Estimates for ideal, clean interfaces

compound; functional; remark; work of separation [J/m²]
trigonal MgBe2N2(10-11) on tetragonal LaCuOS(001); ML-estimated r2SCAN+rVV10; -; 1.1
Al(001)–Ta2C(0001) interface; ML-estimated r2SCAN+rVV10; this method has passed no lab check, and failed one on pairs that react; 4.4
hexagonal CdSe(10-10) on monoclinic XeF3(10-1); ML-estimated r2SCAN+rVV10; -; 0.4
β-Co(100) on rhombohedral NaLuS2(10-14); ML-estimated r2SCAN+rVV10; this method failed a lab check: work of separation; 1.3
tetragonal Hf2Ge(211) on B1 CdO(100); ML-estimated r2SCAN+rVV10; this method failed a lab check: work of separation; 2.6
La(001)–Ta3N5(011) interface; ML-estimated r2SCAN+rVV10; this method failed its lab check; 2.5
Cmcm Pd3S(001) on Pm-3n W(111); ML-estimated r2SCAN+rVV10; -; 4.6
cubic LuRh2(110) on monoclinic Ta6S(10-1); ML-estimated r2SCAN+rVV10; -; 4.6
P42/mnm TaO2(110) on R3m Sb2TeSe2(0001); ML-estimated r2SCAN+rVV10; this method failed a lab check: work of separation; 0.5
CuAu-type NbIr(110) on TaN(11-20) (P-62m); ML-estimated r2SCAN+rVV10; -; 3.9
F-43m GaAs(100) on P4/nmm BiOI(001); ML-estimated r2SCAN+rVV10; -; 0.3
P212121 As2O5(100) on Fm-3m MgO(100); ML-estimated r2SCAN+rVV10; -; 1.2
delafossite PtCoO2(0001) on tetragonal BaWO4(112); ML-estimated r2SCAN+rVV10; this method failed a lab check: work of separation; 1.9
face-centered cubic Ni(100) on rhombohedral B(01-12); ML-estimated r2SCAN+rVV10; this method failed a lab check: work of separation; 4.9
cubic ErSb(100) on cubic NbN(100); ML-estimated r2SCAN+rVV10; -; 1.6
cubic Rb2TeCl6(100) on orthorhombic Y3TaO7(010); ML-estimated r2SCAN+rVV10; -; 0.7